Output of a DFT surrogate for possibly hypothetical materials

With ML-DFT (r2SCAN), we obtain for the (22-1) surface of CuIrO2 (C2/m) a surface energy of 1.14 J/m².
With ML-DFT (r2SCAN), we obtain for the (101) surface of AgCrHfS4 (Imma) a surface energy of 0.71 J/m².
With ML-DFT (PBEsol), we obtain for Ni3Cu(11-2) surface (C2/m, #12) a surface energy of 2.18 J/m².
Calculations on Zn3BeSe4(101) surface (P2/c, #13) with ML-DFT (r2SCAN) yield a surface energy of 0.35 J/m².
Calculations on Ti12Sb3Te(010) surface (Pmmm, #47) with ML-r2SCAN+rVV10 yield a surface energy of 1.77 J/m².
With ML-r2SCAN+rVV10, we obtain for CsTi2TaS6(10-10) surface (P-62m, #189) a surface energy of 0.48 J/m².
Calculations on TmMo6Se8 Chevrel phase(10-11) surface with ML-DFT (r2SCAN) yield a surface energy of 0.49 J/m².
With ML-DFT (r2SCAN), we obtain for LiB2C5N(101) surface (Imm2, #44) a surface energy of 1.71 J/m².